formula; symmetry; method; estimated energy band gap [eV]
Na2GaRhS4; R-3m; ML-r²SCANh; 2.1
monoclinic Ge1 O3 Sr2; P2₁/c, no. 14; ML-DFT-r2SCAN; 3.1
rhombohedral francium sodium gallium hydride FrNaGa₂H₈; R3̄, no. 148; ML-DFT-r2SCAN; 5.4
cubic potassium niobium fluoride KNbF₆; Fm3̄m, no. 225; ML-DFT-r2SCAN; 6.4